Estimates, from a fitted model

# ML-estimated lattice component of the thermal conductivity [W/mK]; ML-estimated formation enthalpy [eV/atom]; ML-estimated average atomic volume [Å³]
SnMg2Bi2 1.67 -0.20 29
NbCoS 7.5 -0.75 14.0
Al2As3Sb4 3.58 -0.20 25
GeK2Na15P11Sn3 0.89 -0.50 25
LaAl1.98As0.02 (Fd-3m) 4.45 -0.54 23
EuGe2Sb2 1.98 -0.48 27
Ta2CuS5Ir 3.22 -0.9 18.0
NbPdSb2 (Pnma) 3.02 -0.46 20
CdO2Rh 14.2 -1.0 12.5
Ag0.01Bi2Te2.93Se0.07 0.85 -0.17 34
Gd2Ir3Si5 5.2 -1.0 16.5
LiAl2Ru (Fm-3m) 10.3 -0.50 13.6
Ti0.867Fe1.2436Co0.2195Sb 6.3 -0.41 15.8
RuNb0.2As2Te0.8 3.39 -0.39 19.4
K2Na2PtS4 1.05 -1.0 24
Zr2Ge 16.5 -0.8 19.8
Rb2CdSnTe4 0.484 -0.73 36
Cd4Se6Sn 1.46 -0.59 28
Ba5Ga2Sb6 0.78 -1.0 36
Ge0.1RuSb2Te0.9 1.33 -0.28 24
AlNbOs2 10.9 -0.53 14.6
CsNbTe3 0.86 -0.75 35
Ba0.9212Ca0.0588Fe4As12.08 3.97 -0.35 17.5
Ta0.9357As0.0493S2 7.7 -1.1 19.6